Neural-network predictions for materials that may not exist:

Eu2P2Cl3O5 (space group P63mc), Eu migration by the interstitial mechanism, charge: 2, path: the easiest by ML-r2SCAN+rVV10 on a learned potential's paths => migration barrier 1.8 eV
orthorhombic MoAg₂ (space group Fddd, No. 70), migration of the silver vacancy, path: the easiest by ML-HSE06 on a learned potential's paths => migration barrier 0.4 eV
cubic barium sulfide (space group Fm3̄m, No. 225), interstitial sulfur (Sᵢ) diffusion, path: the easiest by ML-r2SCAN+rVV10 on a learned potential's paths => migration barrier 0.4 eV
triclinic SnSiO₃ (space group P1̄, No. 2), migration of the tin vacancy, ion charge: 2, path: the easiest by ML-r2SCAN+U on a learned potential's paths => migration barrier 1.1 eV
Sc2NiSn6 (space group Cmmm), Sn migration by the interstitial mechanism, path: the easiest by ML-r2SCAN on a learned potential's paths => migration barrier 0.3 eV
rhombohedral BaSc₃S₆ (space group R3, No. 146), interstitial sulfur (Sᵢ) diffusion, path: the easiest by ML-r2SCAN on a learned potential's paths => migration barrier 0.7 eV
TaRu3 (space group Fm-3m), Ru migration by the vacancy mechanism, path: the easiest by ML-r2SCAN on a learned potential's paths => migration barrier 1.6 eV
monoclinic RuPS (space group P2₁/c, No. 14), interstitial ruthenium (Ruᵢ) diffusion, ion charge: 2, path: the easiest by ML-r2SCAN on a learned potential's paths => migration barrier 1.4 eV
Ca3GeO (space group Pnma), Ca migration by the vacancy mechanism, charge: 2, path: the easiest by ML-HSE06 on a learned potential's paths => migration barrier 0.5 eV
orthorhombic CoPd₂ (space group Immm, No. 71), migration of the palladium vacancy, path: the easiest by ML-r2SCAN on a learned potential's paths => migration barrier 0.8 eV
triclinic MnGa₇Si₈O₂₈ (space group P1, No. 1), interstitial oxygen (Oᵢ) diffusion, ion charge: 1, path: the easiest by ML-r2SCAN on a learned potential's paths => migration barrier 1.1 eV
tetragonal sodium bismuth titanate (space group I4mm, No. 107), migration of the bismuth vacancy, ion charge: 3, path: the easiest by ML-HSE06 on a learned potential's paths => migration barrier 2.7 eV